According to ML-r2SCAN, Cd3Nb on amorphous HfO2 (remark: a learned potential made the glass) has an ideal work of separation with unrelaxed surfaces of 0.80 J/m2.
According to ML-r2SCAN, a-HfSiO$_{4}$ with a crystalline Ir$_{3}$Lu overlayer, with 2 interfacial O atoms per nm² (remark: a learned potential made the glass) has an ideal work of separation with unrelaxed surfaces of 2.29 J/m2.
At the ML-r2SCAN level, a-Al$_{2}$O$_{3}$ with a largely disordered RuV overlayer, with 7 interfacial O atoms per nm² (remark: a learned potential made the glass) shows an ideal work of separation with unrelaxed surfaces of 2.23 J/m2.
According to ML-r2SCAN, crystalline NiN on amorphous Al2O3 (remark: a learned potential made the glass) has an ideal work of separation with unrelaxed surfaces of 1.19 J/m2.